# Estimates from a network trained on simulations for known or invented materials

Crystal & Theory & Remark & Result \\
\hline
InSe(0001) [P6$_{3}$/mmc]/rhombohedral KPrO$_{2}$(10$\bar{1}$4) & ML-r²SCAN+rVV10 with HSE06 band edges & 4f levels left out & E$_{v}$(InSe) - E$_{v}$(KPrO$_{2}$) -0.34 eV \\
rhombohedral InBO$_{3}$(10$\bar{1}$1)/hexagonal CdO(10$\bar{1}$0) & ML-r²SCAN+rVV10 with HSE06 band edges & - & E$_{v}$(InBO$_{3}$) - E$_{v}$(CdO) -1.11 eV \\
trigonal BeF$_{2}$(10$\bar{1}$1)/tetragonal Pb$_{2}$ZrTiO$_{6}$(110) [perovskite (100)] & ML-r²SCAN+rVV10 with HSE06 band edges & - & E$_{v}$(BeF$_{2}$) - E$_{v}$(Pb$_{2}$ZrTiO$_{6}$) -4.67 eV \\
orthorhombic ScAlN$_{2}$(010) [wurtzite (10-10)]/tetragonal PbTiO$_{3}$(100) & ML-r²SCAN+rVV10 with HSE06 band edges & - & E$_{v}$(ScAlN$_{2}$) - E$_{v}$(PbTiO$_{3}$) 0.52 eV \\
F-43m ZnSe(100) on P63mc CdSe(10-10) & ML-r²SCAN+rVV10 with HSE06 band edges & - & E$_{v}$(ZnSe) - E$_{v}$(CdSe) 0.13 eV \\
orthorhombic MgSiN$_{2}$(010)/hexagonal InGaO$_{3}$(0001) & ML-r²SCAN+rVV10 with HSE06 band edges & - & E$_{v}$(MgSiN$_{2}$) - E$_{v}$(InGaO$_{3}$) 1.38 eV \\
rhombohedral Ga$_{2}$O$_{3}$(0001)/orthorhombic FeSe$_{2}$(010) & ML-r²SCAN+rVV10 with HSE06 band edges & - & E$_{v}$(Ga$_{2}$O$_{3}$) - E$_{v}$(FeSe$_{2}$) -1.91 eV \\
P-4m2 AlGaAs2(100) [zincblende (110)] on P3121 BeF2(10-11) & ML-r²SCAN+rVV10 with HSE06 band edges & - & E$_{v}$(AlGaAs$_{2}$) - E$_{v}$(BeF$_{2}$) 6.76 eV \\
Pbcn MgTe2O5(010) on F-43m GaP(100) & ML-r²SCAN+rVV10 with HSE06 band edges & - & E$_{v}$(MgTe$_{2}$O$_{5}$) - E$_{v}$(GaP) -1.11 eV \\
rhombohedral Ba$_{3}$As$_{2}$O$_{8}$(01$\bar{1}$2)/tetragonal NbBO$_{4}$(100) & ML-r²SCAN+rVV10 with HSE06 band edges & - & E$_{v}$(Ba$_{3}$As$_{2}$O$_{8}$) - E$_{v}$(NbBO$_{4}$) 0.07 eV \\
cubic BaS(100)/hexagonal CdSe(10$\bar{1}$0) & ML-r²SCAN+rVV10 with HSE06 band edges & - & E$_{v}$(BaS) - E$_{v}$(CdSe) -0.49 eV \\
Fm-3m PbTe(110) on Pm-3m PbTiO3(100), fit 2 & ML-r²SCAN+rVV10 with HSE06 band edges & - & E$_{v}$(PbTe) - E$_{v}$(PbTiO$_{3}$) 1.88 eV \\
tetragonal CaZnF$_{4}$(001)/trigonal Mg$_{3}$Nb$_{6}$O$_{11}$(0001) & ML-r²SCAN+rVV10 with HSE06 band edges & - & E$_{v}$(CaZnF$_{4}$) - E$_{v}$(Mg$_{3}$Nb$_{6}$O$_{11}$) -6.18 eV \\
cubic TiNiSn(110)/HfO$_{2}$(100) [Pca2$_{1}$] & ML-r²SCAN+rVV10 with HSE06 band edges & - & E$_{v}$(TiNiSn) - E$_{v}$(HfO$_{2}$) 3.89 eV \\
cubic SrTiO$_{3}$(100)/tetragonal SrO$_{2}$(001) & ML-r²SCAN+rVV10 with HSE06 band edges & - & E$_{v}$(SrTiO$_{3}$) - E$_{v}$(SrO$_{2}$) -0.40 eV \\
cubic NaF(100)/orthorhombic MoO$_{3}$(100) & ML-r²SCAN+rVV10 with HSE06 band edges & - & E$_{v}$(NaF) - E$_{v}$(MoO$_{3}$) 1.06 eV \\
Pnma BaH2(001) on Pna21 ZnGeN2(010) & ML-r²SCAN+rVV10 with HSE06 band edges & - & E$_{v}$(BaH$_{2}$) - E$_{v}$(ZnGeN$_{2}$) -0.56 eV \\
cubic TlCl(110)/hexagonal InN(10$\bar{1}$0) & ML-r²SCAN+rVV10 with HSE06 band edges & - & E$_{v}$(TlCl) - E$_{v}$(InN) -0.40 eV \\
tetragonal AgInSe$_{2}$(110)/tetragonal AgLaOS(001), fit 3 & ML-r²SCAN+rVV10 with HSE06 band edges & - & E$_{v}$(AgInSe$_{2}$) - E$_{v}$(AgLaOS) -0.04 eV \\
orthorhombic K$_{2}$Se$_{3}$(010)/trigonal La$_{2}$O$_{3}$(0001) & ML-r²SCAN+rVV10 with HSE06 band edges & - & E$_{v}$(K$_{2}$Se$_{3}$) - E$_{v}$(La$_{2}$O$_{3}$) 1.30 eV \\
I-42d CuGaTe2(110) on I-42d CuInTe2(110) & ML-r²SCAN+rVV10 with HSE06 band edges & - & E$_{v}$(CuGaTe$_{2}$) - E$_{v}$(CuInTe$_{2}$) 0.09 eV \\
cubic SrF$_{2}$(111)/orthorhombic BaCu$_{2}$S$_{2}$(001) & ML-r²SCAN+rVV10 with HSE06 band edges & - & E$_{v}$(SrF$_{2}$) - E$_{v}$(BaCu$_{2}$S$_{2}$) -5.22 eV \\
tetragonal CoF$_{2}$(100)/cubic CaTe(100) & ML-r²SCAN+rVV10 with HSE06 band edges & - & E$_{v}$(CoF$_{2}$) - E$_{v}$(CaTe) -2.44 eV \\
cubic RbI(110)/orthorhombic AlGaN$_{2}$(100) [wurtzite (11-20)] & ML-r²SCAN+rVV10 with HSE06 band edges & - & E$_{v}$(RbI) - E$_{v}$(AlGaN$_{2}$) -0.28 eV \\